Estimates only: a machine-learned model predicted what each named method would give, and no value below is a calculation or measurement. Some random noise has been added.

Entry for a film of CuPd(110) on YVO$_{4}$(100) with S at an areal density of 3.4 nm^-2 at the interface (remark: not checked against measurements): ML-DFT-r2SCAN relaxed adhesion energy (work per area to split the interface, minimized over which surface keeps the impurity) = 0.1 J/m2.
This section concerns germanium-site iron paired with a germanium vacancy in zinc-blende GeSi (F-43m, cubic, compositionally ordered alloy), whose binding energy Eb for neutral pair from neutral constituents (energy released on pairing) in ML-DFT-HSE06 is 0.0 eV.
For a dopant-vacancy complex of composition BeZn3V in diamond cubic silicon (remark: all defects neutral), the cumulative binding energy at the ML-DFT-HSE06 level of theory is about 6.83 eV.
Estimated pairing energy (isolated neutral defects minus neutral pair, positive if bound) for one Na atom adsorbed on the sheet immediately neighbouring one N atom adsorbed on the sheet in 1L-WSe$_{2}$ (ML-DFT-HSE06): 0.1 eV.
The ML-DFT-r2SCAN data give the segregation energy for a substitutional N atom in the interfacial region of PdIn/Ge(001) (remark: an idealized interface) as -1.5 eV.
With exchange and correlation described by ML-DFT-HSE06, the binding energy (positive if they attract) (between neutral defects) for Bi on O's site next to F on O's site in cubic Y2O3 (Ia-3) is about 2.8 eV.
The ML-DFT-HSE06 functional places the overall cluster binding energy (all species neutral, positive when more stable than the fully separated parts) for a single B3MgV defect in diamond cubic Si at 3.26 eV.
